At the ML-HSE06 level, U4Mn15Co5P12 (C2, #5) shows an estimated VBM–CBM gap of 0.00 eV. According to ML-r²SCAN+rVV10 with HSE06 band edges, Sb vacancy in Ga6Sb5Se6 (P2) (in the growth that favours it most) (remark: further charges may be stable) has a formation energy (EF = Eg/2) of 1.37 eV. According to ML-HSE06, KICl2 (potassium dichloroiodate) (R-3m, #166) has an estimated VBM–CBM gap of 3.08 eV. At the ML-r2SCAN level, the (20-1) surface of Mg2Si2AsP3 (C2) (from the bulk band edges) shows an E_vac − E_VBM of 5.34 eV.